Output of a DFT surrogate for materials that may not exist.

ML-r2SCAN predicts that tetragonal Ga3Ir4Ni in I4/mmm has an enthalpy of formation of -0.3 eV per atom. ML-r2SCAN gives Hf2Pd on AlP(001) an interface energy of 0.4 J/m2. ML-r2SCAN predicts that cubic Ca6Cu23 in Fm-3m has a B0 of 88 GPa. ML-r2SCAN+rVV10 predicts that triclinic Be7Ga2Se9Te8Zn7 in P-1 (evaluated at temperature T = 300 K) has an isotopically pure lattice thermal conductivity of 10 W m⁻¹ K⁻¹. ML-r2SCAN with HSE06 band edges predicts that interstitial Ca in CaB2C2 in Cmce (in the growth that favours it most) (remark: further charges may be stable) has a defect formation enthalpy with the Fermi energy at midgap of 2.0 eV. ML-HSE06 gives interstitial N in Ti3N4 in I-43d (remark: further charges may be stable) a charge-state transition level (-1/0) referenced to the VBM of 0.5 eV. ML-RPBE predicts that rhombohedral Au2Bi4Pd (01-15) in R-3m has an adsorption energy of atomic carbon at the GGA-RPBE level of 4.4 eV. ML-r2SCAN+rVV10 predicts that a two-layer FeI3 slab (remark: this method failed a lab check) has a work of separation W_sep of 0.21 J/m2. ML-r2SCAN predicts that orthorhombic AsIZn2 in Pna2_1 (temperature: 300) has an average lattice thermal conductivity κL at room temperature without isotope scattering (Boltzmann transport equation, r2SCAN) of 0.7 W m⁻¹ K⁻¹. ML-PBEsol + spin-orbit coupling predicts that tetragonal GeHfS in P4/nmm has a ρ(300 K) of 23 uOhm cm. ML-r2SCAN predicts that tetragonal As8Nb4O3Rh4Y (001) in I-4m2 has an E_vac − EF of 4.7 eV. ML-r2SCAN gives tetragonal Ag3Cs8F12MgO3Ta in I4mm a shear modulus of 14 GPa.